Within ML-r²SCAN, AgScSe$_2$ (P2/m) is found to have a hole mass of 0.47 m_e.

Within ML-r2SCAN+rVV10, Rb$_2$HgZn$_2$Se$_4$ (C2/m) is found to have a hole mass of 0.84 m_e.

Within ML-r²SCAN, Ba2PoO4 (I4/mmm) is found to have a hole mass of 0.203 m_e.

Li$_3$Y$_2$VS$_6$ (C2/m) was studied in ML-r²SCAN, where its hole mass equals 4.1 m_e.

C$_{12}$H$_{19}$BiCl$_2$N$_2$ (C2/c) was studied in ML-r2SCAN+rVV10, where its hole mass equals 5.7 m_e.

Within ML-r²SCAN, LiZr$_2$(PS$_4$)$_3$ (R$\bar{3}$c) is found to have a hole mass of 2.16 m_e.

YPN$_2$ (C2/c) was studied in ML-r²SCAN, where its hole mass equals 1.09 m_e.

Within ML-r2SCAN+rVV10, Ba$_2$BInSe$_5$ (Cmc2$_1$) is found to have a hole mass of 1.52 m_e.

Within ML-r2SCAN+rVV10, Ra$_2$AsI (R$\bar{3}$m) is found to have a hole mass of 4.8 m_e.

C$_{13}$H$_{15}$BrZn$_6$ (P$\bar{1}$) was studied in ML-r2SCAN+rVV10, where its hole mass equals 3.4 m_e.

C8H6Cl2O2 (P-1) was studied in ML-r2SCAN+rVV10, where its hole mass equals 5.5 m_e.

Within an ML model of a calculation of effective masses (r2SCAN on HSE06's structure, without spin-orbit coupling), LaAlAs$_2$ (P$\bar{4}$m2) is found to have a mean hole mass of 0.49 mₑ.